Calculated results with some random noise added

crystal & space group & case & method & result \\
\hline
ZrO2 & P21/c & interstitial Fe diffusion, monoclinic, charge 0, unpaired electrons: 2 & approximate r2SCAN & activation energy for migration (within the (1 0 0) plane) 2.05 eV \\
Al2O3 & R-3c & +1 state of diffusing Ru interstitials, corundum, unpaired electrons: 1 & approximate r2SCAN & migration energy (within the (0 0 1) plane) 2.78 eV \\